At 300 K, TaY2LaO7 has an ML-estimated Vickers hardness of 9 GPa.
At 300 K, hafnium dinitride (HfN2) has an ML-estimated Vickers hardness of 47 GPa.